junction between Si₀.₂₅Ge₀.₆₈₇₅Sn₀.₀₆₂₅ and SiGe (Ge content 34.375%), strained to Si₀.₆₈₇₅Ge₀.₃₁₂₅ (001)
functional: ML-HSE06+SOC
remark: this method failed a lab check
conduction band step from the first layer to the second layer: -0.2 eV

Na2DyYS4 in P2/m
functional: ML-HSE06 hybrid DFT
remark: 4f levels left out
predicted bandgap energy: 3.1 eV

SrHfO3/CaSnO3 on CaHfO3(001)
functional: an ML model of a dielectric-dependent hybrid+SOC
remark: this method failed a lab check
conduction band step from the first layer to the second layer: -1.9 eV

Cd₂SnAs₂ in P3̄m1
functional: ML-r2SCAN+rVV10
formation enthalpy: -0.1 eV per atom

Ra2CePtO6 in Fm-3m
functional: ML-HSE06 hybrid DFT
predicted bandgap energy: 3.1 eV

CaTi₂Al₂ in I4/mmm
functional: ML-r2SCAN meta-GGA
predicted bandgap energy: 0.0 eV

Fe(110)/monolayer WSSe (S side down) junction
functional: ML-r2SCAN+rVV10
Wad (unrelaxed): 1.4 J/m²

BaFe4 in I4/mmm
functional: ML-r2SCAN meta-GGA
rigidity modulus: 23 GPa

YTiWO₅N in Pna2₁, (110)-oriented surface
functional: ML-r2SCAN meta-GGA
ionization potential: 6.5 eV

film of hexagonal Zr(0001) on monoclinic ScTaO₄(010)
functional: ML-r2SCAN+rVV10
remark: this method failed a lab check
interfacial work of separation: 2.2 J/m²

AgGa(TeO₃)₂ in Pnma
functional: ML-r2SCAN meta-GGA
remark: without LO-TO splitting
maximum zone-center phonon frequency (no LO-TO splitting): 791 cm^-1

cubic BaO(100) on top of hexagonal MoSe₂(0001), fit 2
functional: ML-r2SCAN+rVV10 with HSE06 band edges
valence band step from the substrate to the film: 0.3 eV

La₄Co₃P in Pmm2
functional: ML-r2SCAN meta-GGA
B0: 51 GPa

HgZnS2 in P-4m2, interstitial H
functional: ML-HSE06 hybrid DFT
remark: further charges may be stable
(+/0) defect level above the top of the valence band: 1.6 eV

Sc₂S₃ in P4/ncc
functional: ML-r2SCAN meta-GGA
effective mass of electrons: 0.7 m_e

Nb₆CP₂ in C2/m
functional: ML-r2SCAN meta-GGA
predicted bandgap energy: 0.0 eV

Y₁₉ZrBi₈P₁₀ in Cmcm
functional: ML-r2SCAN+rVV10
formation enthalpy: -1.4 eV per atom

a-Sb₁₀Ga₆Se₈₄
functional: ML-r2SCAN+D3
remark: a learned potential made the glass
ΔE_form: 0.0 eV per atom

V₃O₂Te₄ in C2/m
functional: ML-r2SCAN+rVV10
predicted bandgap energy: 0.0 eV

hexagonal CdS(0001)A on top of zinc-blende ZnTe(111)B
functional: ML-r2SCAN+rVV10 with HSE06 band edges
valence band step from the substrate to the film: -1.1 eV

Al₂Ti₂SnSi₂O₁₃ in P312
functional: ML-r2SCAN meta-GGA
remark: without LO-TO splitting
maximum zone-center phonon frequency (no LO-TO splitting): 1046 cm^-1

ZrCa₄Sn in C2/m
functional: ML-r2SCAN meta-GGA
Drude plasma frequency: 2.0 eV

KNaGe₂O₅ in P312
functional: ML-r2SCAN meta-GGA
rigidity modulus: 35 GPa

VTe₂/monolayer Bi₂Te₃ junction
functional: ML-r2SCAN+rVV10
Wad (unrelaxed): 0.3 J/m²